# Surrogate-model predictions for possibly hypothetical materials (not simulated directly)

Formula & Space group & Theory & Result \\
\hline
KHf$_{2}$(PO$_{4}$)$_{3}$ & Cmcm & ML-r2SCAN shifted to the HSE06 gap & direct absorption onset at α = 10 μm⁻¹ 7.6 eV \\
lutetium borate & I4/mcm & ML-r²SCAN & cohesive energy E$_{c}$ 7.1 eV atom⁻¹ \\